Surrogate-model predictions for real and hypothetical materials (not simulated directly)

Compound, Symmetry, Functional, Remark, Estimated band gap [eV]
AgLaSrS₃, Cmcm, ML-HSE06, -, 2.8
MgCa₃Sb₂N₆, C2/m, ML-HSE06, -, 3.0
PdTcRaO₃F₅, P2₁/c, ML-HSE06, -, 2.9
ZrCu₂CaO₄, Pbcm, ML-HSE06, -, 3.6
MnTlCsCl₄, P2₁/m, ML-HSE06, -, 5.0
Sc₃Zn₆CsK₂O₁₂, C2/m, ML-HSE06, -, 4.0
SnMo₄PbBa₂O₁₂, Pmm2, ML-DD-r²SCANH with spin-orbit coupling, -, 1.6
PbCuIrO5, C2/c, ML-HSE06, -, 0.1
LiNaO₂, R3m, ML-HSE06, -, 3.9
Mn₂Ir, P2/c, ML-HSE06, -, 0.0
MnUSiO₆·H₂O, P2₁/c, ML-HSE06, -, 3.1
Mg₂RuCN₄, P3̄m1, ML-HSE06, -, 2.0
Sc2(CN2)3, R-3c, ML-DD-r²SCANH, -, 5.7
Ta₂CaLi₂O₇, I4/mmm, ML-HSE06, -, 3.7
FeMn₂Sr₃O₉, P3̄m1, ML-HSE06, -, 0.0
Bi₂NiS₄O₁₆, P1̄, ML-HSE06, -, 5.3
RuIr₃TaY₃Li₂₀O₂₄, P3, ML-HSE06, -, 1.8
strontium manganese pyrophosphate (SrMnP₂O₇), Imma, ML-HSE06, -, 5.2
ZnHo₂BaSe₅, P1̄, ML-HSE06, 4f levels left out, 2.2
Zr₂PON, P3m1, ML-HSE06, -, 0.9
Li₁₂Na₂TlRbSi₄O₁₆, I4/m, ML-HSE06, -, 5.3
Ce5V2S12, C2/m, ML-HSE06, -, 0.2
BiSiTe₃, P3̄1m, ML-HSE06+D3, -, 1.0
tin(IV) sulfite (Sn(SO₃)₂), P2₁/c, ML-HSE06, -, 4.3
Nb2VN3, P-6m2, ML-HSE06, -, 0.0
ReTl₂ClBr₅, P1, ML-HSE06, -, 2.5
Pt₅Ni₃Co₆Al₂, P4̄, ML-HSE06, -, 0.0
C₁₇H₁₂Cl₂FeO, P1̄, ML-HSE06, -, 3.7
Hf₄LiSe₈, R3̄m, ML-HSE06, -, 0.0
C₁₆H₁₅F₆N₂P, P1̄, ML-HSE06, -, 3.9
K2FrGdH6, P-1, ML-HSE06, -, 3.6
TlIn2CrBr6, P21/c, ML-HSE06, -, 1.7